KZn2AlTe4 [C2221] | ML-DFT (r2SCAN) | optical dielectric constant calculated with r2SCAN: 6.63
CoGaSnO4 [Imma] | ML-r²SCAN+U and HSE06 | static εr: 10.9
LiSnP [P63mc] | ML-r²SCAN and r²SCAN+rVV10 | static εr: 15.1
La2Ti4Al4Ag11 [F-43m], (311) surface | ML-DFT (r2SCAN) | r2SCAN-calculated sulfur adsorption energy ΔE_S: -3.38 eV
In(101)/ZrMo2O8(001) stack | ML-r²SCAN+rVV10 (remark: this method failed a lab check) | interface separation energy: 0.51 J m-2
CdBe4Te5 [I-4] | ML-DFT (r2SCAN) | optical dielectric constant calculated with r2SCAN: 7.06
V13Mo3 [Amm2] | ML-DFT (r2SCAN) | G-modulus: 40.3 GPa
AlGaAs2(110) contacted by ScRh3 | ML-r²SCAN with HSE06 band edges (remark: this method failed a lab check) | n-type Schottky barrier: 0.79 eV